We used a machine-learned model to estimate what the named method would give for every value below; these are not calculations or measurements. Some random noise has been added.

In the case of substitutional Ni next to a Na interstitial in Ge, the binding energy (positive if they attract) (between neutral defects) from ML-predicted HSE06 is 1.2 eV.
For the Ru interstitial paired with the C interstitial in germanium, ML-predicted HSE06 gives the pairing energy (positive means attraction) for neutral defects as 2.1 eV.
If ML-predicted HSE06 is used for the chromium interstitial attached to a dopant-vacancy complex of composition Te3V in silicon-I, the resulting capture energy (drop in energy on adding one neutral interstitial to the neutral cluster) is about 1.3 eV.
Question: For the Zn-Cd pair (Zn_{i}–Cd_{Si}) in Si-I, what is the binding energy (positive if they attract) (between neutral defects) in ML-predicted HSE06? Answer: about 1.9 eV.
In the ML-predicted HSE06 description of diamond-cubic Ge containing an extra aluminum atom between lattice sites attached to a vacancy decorated with four Bi on adjacent substitutional sites, the interstitial binding energy (relative to the existing neutral cluster and a distant neutral interstitial, positive if bound) is 1.3 eV.
The ML-predicted HSE06 data give the association energy for neutral defects (energy released on pairing) for the sodium-sulfur pair (Na_i–S_Ge) in zinc-blende SiGe (ordered alloy structure) as about 0.5 eV.
The table lists the ML-predicted HSE06 interstitial-to-cluster binding energy for interstitial nickel bound to a monovacancy with three N substituted in its first shell in diamond-cubic Ge (Fd-3m) (remark: all defects neutral) as 1.37 eV.
